Output of a DFT surrogate for materials that may not exist (not calculations).

When ScC<sub>4</sub>N<sub>2</sub>H<sub>4</sub>Br<sub>3</sub> in C2/c, monoclinic is calculated with ML-r2SCAN and r2SCAN+rVV10, the optical permittivity ε<sub>opt</sub> is 3.32.
We ran ML-DFT-r2SCAN on Lu2 O12 Se3 in C2/c, monoclinic and found that its predicted band gap is 4.40 eV.